Estimated by a model fitted to DFT

At the ML-estimated r2SCAN+rVV10 level, a tetragonal Co2B(101)/hexagonal Sm(0001) stack shows a work per unit area to separate the interface into two free surfaces of 3.65 J/m^2.

At the ML-estimated r2SCAN+rVV10 level, a rhombohedral RbLaS2(10-14)/orthorhombic Sc2Te3(001) stack shows a work per unit area to separate the interface into two free surfaces of 0.49 J/m^2.

At the ML-estimated r2SCAN+rVV10 level, a tetragonal Mo3B2(110)/cubic LaNi2(110) stack shows a work per unit area to separate the interface into two free surfaces of 4.01 J/m^2.

According to ML-estimated r2SCAN+rVV10, a cubic Pd3Sn(111)/antiperovskite Ti3AlN(111) stack has a work per unit area to separate the interface into two free surfaces of 4.13 J/m^2.